Rough figures, taken from calculations and perturbed at random.

Checked the approximate HSE migration barrier along [0 0 1] for migration of the Ti<sub>Hf</sub>–V<sub>Hf</sub> pair in hafnium(IV) oxide (Pca2<sub>1</sub>, #29, polar orthorhombic, charge state -4) and got about 1.9 eV.
Our approximate HSE estimate of the binding energy of the complex for Fermi energy at the conduction band edge (energy cost of separating the pair) for a C atom occupying an O lattice site paired with a Si atom occupying a Hf lattice site in baddeleyite-type hafnium(IV) oxide (remark: some electrons of Si_Hf(-2) may be the host's own) is -0.07 eV.
Here the metastable (-1/-2) defect level above the top of the valence band for a Ge atom occupying an Al lattice site paired with an Y atom occupying an Al lattice site in sapphire (aluminum(III) oxide) is given by approximate PBE0 as about 8.28 eV.
Property: lowest energy found relative to the nearest-neighbour configuration for defects 4.36 Å apart in charge state -3; system: a Be atom occupying a Si lattice site paired with a Sc atom occupying a Si lattice site in 4H-carborundum (remark: Be_Si–Sc_Si can rearrange into a lower defect); approximate r²SCAN value: -0.01 eV.
At the approximate HSE level, the binding energy of the complex for neutral pair from neutral constituents (energy cost of separating the pair) for an Al atom occupying a Si lattice site paired with a vacancy on the C sublattice in 3C-carborundum (remark: Al_Si(0) may not be converged) is 2.7 eV.
Approximate HSE puts the binding energy of the complex for Al<sub>Zn</sub><sup>+1</sup> + V<sub>Ga</sub><sup>-3</sup> → (Al<sub>Zn</sub>–V<sub>Ga</sub>)<sup>-2</sup> (energy cost of separating the pair) for an Al atom occupying a Zn lattice site paired with a vacancy on the Ga sublattice in indium gallium zinc oxide (P2/m, #10, long-range-ordered alloy) (remark: Al_Zn–v_Ga(-2) can rearrange into a lower defect; Al_Zn–v_Ga can rearrange into a lower defect; v_Ga can rearrange into a lower defect) at about 1.37 eV.
Approximate r²SCAN puts the three-dimensional diffusion barrier (upper limit) for Zr migration by the vacancy mechanism in La2O3 (P-3m1, hexagonal, on La's site, paired with a vacancy of La, charge -2) at about 2.41 eV.
The approximate r2SCAN+rVV10 prediction for the ideal work of separation (W<sub>sep</sub>) of Pd(111) on Rh(111) is about 4.26 J/m².
The approximate HSE06 + spin-orbit coupling value of the band offset VBM(GaSb) − VBM(Al<sub>0.875</sub>Ga<sub>0.125</sub>Sb) for the GaSb–Al<sub>0.875</sub>Ga<sub>0.125</sub>Sb heterointerface, strained to GaSb (001) is about 0.31 eV.
Property: maximum E<sub>saddle</sub> among steps that move the dopant; system: diffusion of B-site Zn via B vacancies in zinc blende BN (F-43m, net charge -4) (remark: The guest and the vacancy have formal charges of one sign, so they may repel, and be kept together only by the definition); approximate HSE value: 0.99 eV.
What does approximate HSE give for the metastable (+1/0) defect level above the top of the valence band of an O-on-N antisite defect paired with an interstitial H atom in sinoite (disilicon dinitride oxide)? -0.1 eV.
For reference, the approximate r²SCAN energy of segregation from the germanium interior to the interface for Pb in place of Ge at the interface of GaAs on Ge(001) (1.55×10¹⁴ per cm²) is -0.22 eV.
The approximate r²SCAN bulk-to-interface segregation energy ΔE<sub>seg</sub> (Si<sub>0.5</sub>Ge<sub>0.5</sub> bulk reference) for As_Ge or As_Si at the Si<sub>0.5</sub>Ge<sub>0.5</sub>/Si(111) interface (sheet concentration of 0.65×10¹⁴ atoms/cm²) (remark: the alloy is an ordered stand-in) is 0.00 eV.
We report the approximate r2SCAN+rVV10 with HSE06 band edges band offset CBM(MoSTe) − CBM(WTeSe) for a MoSTe/WTeSe heterobilayer as about 0.65 eV.
